{"formula": "NiAl(110)/Mg-terminated cubic perovskite-type KMgF3(001) interface", "xc": "ML-r2SCAN+rVV10 with HSE06 band edges", "φ_Bn [eV]": 4.27}
{"formula": "Ba3P14", "sg": "No. 14", "case": "carbon at the phosphorus position", "xc": "ML-HSE06 hybrid DFT", "remark": "further charges may be stable", "acceptor ionization energy (0/-) [eV]": 0.81}